Approximate values from a learned model for materials that may not exist (not first-principles results):

ML-DFT-r2SCAN run on Cu4NiAs2Te7 (space group P1), Cu and Ni on each other's sites, charge: 0 finished: site-exchange energy for two neighboring atoms = 0.1 eV